These calculated values have been blurred a little, so none is exact.

Modelling Ga for Si in plane 1 (site 1, with 3 Ge and 1 Si as neighbours) at a contact of amorphous Ti0.50(Si,Ge)0.50 on Si0.5Ge0.5, wide sample 10 with approximate r²SCAN (VASP, relaxed), one finds that the segregation energy ΔE_seg vs. bulk is -0.3 eV.
What does approximate r²SCAN (VASP, relaxed) give for the segregation energy ΔE_seg vs. bulk of Al for Si in plane 1 (site 5, with 2 Ti and 3 Si as neighbours) at a contact of amorphous Ti0.50Si0.50 on Si, wide sample 9? -1.12 eV.
The approximate r²SCAN (VASP, unrelaxed, spin orbit: False) data give the segregation energy ΔE_seg vs. bulk for the a-Ti0.50Si0.50/Si contact with Si-site In in the film (wide sample #5, site #1, neighbors 3 × Ti, 3 × Si) as about -0.70 eV.
Note on substitutional S on Ge site 2 (2 Ni and 3 Ge neighbors) in the film of the amorphous Ni0.50Ge0.50/Ge contact (sample 3): segregation energy ΔE_seg vs. bulk with approximate HSE06 with spin–orbit coupling is -1.95 eV.
At the approximate r²SCAN (VASP, relaxed) level, the segregation energy ΔE_seg vs. bulk for the Ga dopant occupying Si site 9 in the film of an a-Ti0.50(Si,Ge)0.50-on-Si0.5Ge0.5 contact (coordination 3 Ti + 3 Ge + 1 Si, sample 7) is -0.69 eV.
If approximate r²SCAN (VASP, relaxed) is used for B for Si in plane 1 (site 1, with 4 Si as neighbours) at a contact of amorphous Y0.33Si0.67 on Si, sample 4, the resulting segregation energy ΔE_seg vs. bulk is about 0.2 eV.
For Sb for Si in plane 5 (site 8, with 4 Si as neighbours) at a contact of amorphous Ti0.50Si0.50 on Si, wide sample 1, the approximate r²SCAN (Ansatz, on VASP's structure, k points: 3, spin orbit: False) segregation energy ΔE_seg vs. bulk is -0.42 eV.
Q: What is the approximate HSE06 with spin–orbit coupling segregation energy ΔE_seg vs. bulk for Al_Si at the a-Ti0.50Si0.50/Si contact (sample 7, plane 2, site 3, neighbours: 1 Ti, 4 Si)? A: -1.3 eV.
Estimated segregation energy ΔE_seg vs. bulk for B for Si in plane 2 (site 2, with 1 Ti and 4 Si as neighbours) at a contact of amorphous Ti0.50Si0.50 on Si, sample 26 (approximate r²SCAN (VASP, unrelaxed, k points: 4)): about -0.88 eV.
